Surrogate-model predictions

Formula & Symmetry & Case & Theory & Result \\
\hline
4H-SiC & P63mc & Ag on C's site next to Cd on C's site & ML-HSE06 hybrid DFT & binding energy E$_{b}$ for Ag$_{C}^{•}$ + Cd$_{C}^{×}$ ⇌ (Ag$_{C}$-Cd$_{C}$)$^{•}$ (positive = bound) 1.81 eV \\
monoclinic HfO2 & P21/c & Lu on Hf's site next to a vacancy of Hf & ML-predicted HSE06 hybrid DFT & binding energy E$_{b}$ for Fermi level at the conduction band minimum (positive = bound) -0.67 eV \\
C & Fd-3m & Mg on C's site next to Pt on C's site & ML-estimated HSE06 hybrid DFT & binding energy E$_{b}$ for Mg$_{C}^{×}$ + Pt$_{C}^{×}$ ⇌ (Mg$_{C}$-Pt$_{C}$)$^{×}$ (positive = bound) 6.3 eV \\
ZnO (zinc oxide) & - & Ba$_{Zn}$–H$_{i}$ complex & ML-HSE06 hybrid DFT & binding energy E$_{b}$ for Ba$_{Zn}^{×}$ + H$_{i}^{•}$ ⇌ (Ba$_{Zn}$-H$_{i}$)$^{•}$ (positive = bound) 0.28 eV \\
monoclinic ZrO$_{2}$ & - & Si$_{O}$–Sr$_{Zr}$ complex & ML-predicted HSE06 hybrid DFT & binding energy E$_{b}$ for Si$_{O}$′′ + Sr$_{Zr}$′′ ⇌ (Si$_{O}$-Sr$_{Zr}$)′′′′ (positive = bound) -0.84 eV \\
cuprite (Cu$_{2}$O) & - & Be$_{Cu}$–Ti$_{Cu}$ complex & ML-estimated HSE06 hybrid DFT & binding energy E$_{b}$ for neutral pair from neutral constituents (positive = bound) 0.65 eV \\
bixbyite In$_{2}$O$_{3}$ & - & Be$_{In}$–Sn$_{In}$ complex & surrogate HSE06 hybrid DFT & binding energy E$_{b}$ for neutral pair from neutral constituents (positive = bound) 1.89 eV \\
sphalerite (ZnS) & - & Si$_{Zn}$–C$_{i}$ complex & estimated HSE06 hybrid DFT & binding energy E$_{b}$ for Si$_{Zn}^{••}$ + C$_{i}$′ ⇌ (Si$_{Zn}$-C$_{i}$)$^{•}$ (positive = bound) 1.9 eV \\
Si & - & Ag$_{Si}$–Cu$_{i}$ complex & ML-predicted HSE06 hybrid DFT & binding energy E$_{b}$ for Ag$_{Si}^{×}$ + Cu$_{i}^{•}$ ⇌ (Ag$_{Si}$-Cu$_{i}$)$^{•}$ (positive = bound) 0.61 eV \\
2H-WSe$_{2}$ & - & Be$_{W}$–Ge$_{W}$ complex & estimated HSE06 hybrid DFT & binding energy E$_{b}$ for neutral pair from neutral constituents (positive = bound) 0.38 eV \\
hexagonal La2O3 & P-3m1 & C on La's site next to interstitial Cr & ML-predicted HSE06 hybrid DFT & binding energy E$_{b}$ for C$_{La}^{•}$ + Cr$_{i}^{•}$ ⇌ (C$_{La}$-Cr$_{i}$)$^{••}$ (positive = bound) 1.36 eV \\
alpha-SnO & - & In$_{Sn}$–S$_{O}$ complex & ML-estimated HSE06 hybrid DFT & binding energy E$_{b}$ for Fermi level at the valence band maximum (positive = bound) 0.25 eV \\